Rough figures, taken from calculations and perturbed at random

α-GaN, one N atom in an interstitial position in the first coordination shell of a single In atom replacing Ga
functional: approximate HSE06
binding energy at E_F = mid-gap: -0.18 eV

Cu2O (space group Pn-3m), zinc in place of one copper atom next to zinc at a copper site
functional: approximate HSE06
complex binding energy with E_F at the valence band's top: -0.76 eV

diamond, single As atom replacing C and As occupying one C site side by side
functional: approximate HSE06
remark: As_C–As_C(0) has rearranged away from the named sites; the host may rearrange around As_C–As_C(0); As_C–As_C(0) may not be converged
binding energy for all-neutral constituents: 0.87 eV

cubic BN, complex of Mg at a site normally held by B and a single C atom replacing B at nearest-neighbour separation
functional: approximate HSE06
binding energy (positive if they attract) (Fermi level at mid-gap): 0.58 eV